Estimates for ideal, clean interfaces

| Compound | Method | Remark | Work of separation (WoS) [J/m2] |
|---|---|---|---|
| Cmcm Y3Ge4(001) on P-3m1 Sc2C(01-11) | estimated r²SCAN+rVV10 | - | 1.9 |
| C2/m Nb6C5(110) on Pm-3m MgAg(110) | estimated r²SCAN+rVV10 | - | 2.47 |
| C2/m NbTe2(20-1) on P-3m1 ZrSe2(0001) | estimated r²SCAN+rVV10 | this method failed a lab check: work of separation | 0.35 |
| R-3m RbDyO2(0001) on R-3 CrGeTe3(0001) | estimated r²SCAN+rVV10 | - | 0.3 |
| tetragonal Ni2B(101) deposited on tetragonal NbAs(001) | estimated r²SCAN+rVV10 | - | 4.57 |
| hexagonal PbI2(0001) deposited on perovskite PrScO3(001) | estimated r²SCAN+rVV10 | - | 0.43 |
| cubic Ir(110) deposited on hexagonal TaS2(0001) | estimated r²SCAN+rVV10 | - | 2.1 |
| tetragonal ZrAl3(101) deposited on hexagonal V2AlC(0001) | estimated r²SCAN+rVV10 | - | 3.75 |
| P42/ncm AuBr(001) on P-3m1 BaMg2Sb2(0001) | estimated r²SCAN+rVV10 | - | 0.34 |
| P3121 Te(10-10) on P21/m PbTi3O7(100) | estimated r²SCAN+rVV10 | - | 0.29 |
| body-centered tetragonal In(101) deposited on cubic PbS(111) | estimated r²SCAN+rVV10 | this method failed a lab check: work of separation | 0.62 |
| cubic CaF2(111) deposited on orthorhombic BaPdS2(010) | estimated r²SCAN+rVV10 | - | 0.43 |